# A fitted model's guesses for possibly hypothetical materials

ML-r²SCAN gives orthorhombic Pd14PtSc intermetallic (space group #38) a formation energy of -0.21 eV/atom.